Estimates for ideal, clean interfaces

{"compound": "CsCl(110)/BaAu₂O₄(110) interface", "method": "estimated r2SCAN+rVV10", "work per unit area to separate the interface into two free surfaces [J/m2]": 0.31}
{"compound": "Cu(100)/Ga(111) interface", "method": "estimated r2SCAN+rVV10", "work per unit area to separate the interface into two free surfaces [J/m2]": 2.43}
{"compound": "Ta₂C(0001)/SrZn₂P₂(0001) interface", "method": "estimated r2SCAN+rVV10", "remark": "this method failed a lab check: work of separation", "work per unit area to separate the interface into two free surfaces [J/m2]": 2.62}
{"compound": "BaB₂Se₆(001)/BaO(100) interface", "method": "estimated r2SCAN+rVV10", "work per unit area to separate the interface into two free surfaces [J/m2]": 0.34}
{"compound": "Ni(111) on Mo-ended Mo3Si(001) (A15 structure)", "method": "estimated r2SCAN+rVV10", "remark": "this method has passed no lab check, and failed one on pairs that react", "reversible work per unit area to separate the interface into two free surfaces [J/m2]": 3.89}
{"compound": "Fm-3m Xe(100) on P63/mmc LaSeF(0001)", "method": "estimated r2SCAN+rVV10", "work per unit area to separate the interface into two free surfaces [J/m2]": 0.27}
{"compound": "ThGe(100)/Cr₅B₃(001) interface", "method": "estimated r2SCAN+rVV10", "work per unit area to separate the interface into two free surfaces [J/m2]": 3.59}
{"compound": "MoC(101̄0)/ZrPtGe(001) interface", "method": "estimated r2SCAN+rVV10", "work per unit area to separate the interface into two free surfaces [J/m2]": 3.82}
{"compound": "Sc₃InN(111)/LaRh₂(111) interface", "method": "estimated r2SCAN+rVV10", "work per unit area to separate the interface into two free surfaces [J/m2]": 2.71}
{"compound": "Nb₅Ge₃(101)/Cu(111) interface", "method": "estimated r2SCAN+rVV10", "work per unit area to separate the interface into two free surfaces [J/m2]": 3.05}
{"compound": "R-3m RbHoO2(10-14) on I41/a AgTcO4(112)", "method": "estimated r2SCAN+rVV10", "work per unit area to separate the interface into two free surfaces [J/m2]": 0.88}
{"compound": "NbSe₂(0001)/Mg₂Ge(111) interface", "method": "estimated r2SCAN+rVV10", "remark": "this method failed a lab check: work of separation", "work per unit area to separate the interface into two free surfaces [J/m2]": 0.99}